According to ML-r2SCAN meta-GGA, Rb2NbO3F (Pnma) has an elastic stiffness constant C13 of 25 GPa. According to ML-r2SCAN meta-GGA, CuGeIr (P-62m, no. 189) has an elastic stiffness constant C13 of 166 GPa. At the ML-r2SCAN meta-GGA level, Ca2Pd3PtSb4 (R-3m, no. 166) shows an elastic stiffness constant C13 of 75 GPa. According to ML-r2SCAN+U+rVV10, F12MgTa2 (P-1, no. 2) has an elastic stiffness constant C13 of 13 GPa.